Compound  Space group  Case  Theory  Result
NaNbF6  R-3m, No. 166  -  ML-r2SCAN  r2SCAN band gap without spin-orbit coupling 6.18 eV
Rb2Ti6O13  C2/m  at 300 K  ML-r2SCAN  phonon thermal conductivity for a grain size of 100 nm 3.05 W/m·K
La2Ga3Sn3  Pmmm, No. 47  -  ML-r2SCAN  plasmonic quality factor −ε_1/ε_2 at 633 nm 0.77
Cr2Rh3Ir3  Pm  -  ML-r2SCAN  ε″ (interband, 0.5 eV) 100
BaAgPtGa5  Imm2, No. 44  -  ML-r2SCAN  ε″ (interband, 0.5 eV) 53
Li2AuAsSe4  I-4, No. 82  -  ML-r2SCAN+rVV10  m_e* (∥ ab) 0.41 mₑ
Cs2Au3  Immm, No. 71  -  ML-r2SCAN+rVV10  net magnetic moment μ 0.000 Bohr magnetons per atom
NZP-type CsHf2(PO4)3  -  -  ML-r2SCAN  formation energy with SOC -3.01 eV atom⁻¹
BaInZn2Ga  Imm2, No. 44  -  ML-r2SCAN  min. plasma freq. 4.79 eV
LiHf2Al17As14N6  Pc, No. 7  -  ML-r2SCAN shifted to the HSE06 gap  ideal PCE at 0.5 μm absorber thickness (direct transitions only) 13.4 %
CdAlAsSe  R3m, No. 160  -  ML-r2SCAN+rVV10  highest zone-center longitudinal optical phonon frequency 391 cm⁻¹
CaAl2Cl8  Pc, No. 7  -  ML-r2SCAN+rVV10  Debye-averaged speed of sound 1.84 km/s